ML-DFT-r2SCAN predicts that NbZn3Ir12Ru4Pt4 [I4/m] has an interband contribution to ε2 at 3 eV of 20.
ML-DFT-r2SCAN predicts that ScGaTe3 [Cmc21] has a predicted direct gap Eg,dir with spin-orbit coupling included of 0.6 eV.
ML-r²SCAN+rVV10 shifted to the HSE06 gap predicts that Rb13Ac3Sc6Cr2S22 [C2/m] has a direct-transition absorption onset at α = 10 × 10⁴ cm⁻¹ of 4.1 eV.
ML-r²SCAN+rVV10 predicts that Ca2PSr [No. 166] has an interband contribution to ε2 at 0.75 eV of 19.
ML-DFT-r2SCAN gives Cr2GaTi [No. 123] a largest principal plasma frequency of 3.6 eV.
ML-r²SCAN+rVV10 gives amorphous 41.6BaO-16.2Sc2O3-28.6HfO2-13.6Al2O3 (mol%) (remark: a learned potential made the glass) an average cation CN of 5.8.
ML-r²SCAN+rVV10 gives bismuth sulfobromide (BiSBr) [No. 129] a phonon contribution to the Helmholtz free energy (T = 1000 K) of -485 meV/atom.
ML-DFT-r2SCAN gives Ag3Mg3PdSn2 [No. 189] a ρλ of 15 ×10⁻¹⁶ Ω m².
ML-r²SCAN+U predicts that NiO7P2 [No. 5] has a predicted direct-gap volume deformation potential aV of -2.2 eV.
ML-DFT-r2SCAN gives Co2MgSe2 [No. 58] an elastic stiffness C11 of 111 GPa.
ML-DFT-r2SCAN predicts that the (11-1) facet of B2Mg3O8Pt [No. 12] has a mean in-plane tensile surface stress of 0.6 N/m.
ML-DFT-r2SCAN predicts that Al5Ba2Cu3Mg2 [No. 187] has a Young's modulus of 80 GPa.
ML-DFT-r2SCAN predicts that AsNi4Sc5 [No. 123] has an elastic stiffness C11 of 172 GPa.
ML-r²SCAN+rVV10 predicts that BiSe3Y3 [No. 148] has an n-type DOS effective mass of 1.0 m_0.
ML-r²SCAN+rVV10 predicts that P63/mmc C(0001) on Pm-3m NdHg(110), fit 2 has a work function of C minus that of NdHg of 1.0 eV.
ML-r²SCAN shifted to the HSE06 gap predicts that MgZn2UO6 [R-3] has an index of refraction at 589 nm of 2.1.
ML-r²SCAN+rVV10 predicts that AgCuGa2Ir2Se2 [No. 5] has a phonon contribution to the Helmholtz free energy (T = 100 K) of 22 meV/atom.
ML-DFT-r2SCAN predicts that Cu4Pt5W [No. 123] has a R(450 nm) of 59 %.
ML-DFT-r2SCAN predicts that AuGaPt3 [No. 63] has a SOC-corrected cohesive energy of 4.6 eV per atom.
ML-r²SCAN+U+rVV10 predicts that O8PdS2 [No. 12] has a density of states effective mass of holes of 8 m_0.
ML-r²SCAN+rVV10 gives Fe2InO12P3 [No. 160] a magnetic moment per atom of 0.00 μB per atom.
ML-r²SCAN with HSE06's shift predicts that amorphous 73.3SnO2-11.1Ga2O3-15.6SiO2 (mol%) (remark: a learned potential made the glass; this method failed a lab check) has an index of refraction at 633 nm of 1.96.
ML-r²SCAN+rVV10 gives C4H4ClKN2O3 [No. 14] a mean phonon frequency of 924 cm^-1.
ML-DFT-r2SCAN gives CdGeK2S4 [No. 5] a maximum thickness-shear electromechanical coupling coefficient k² of 6 %.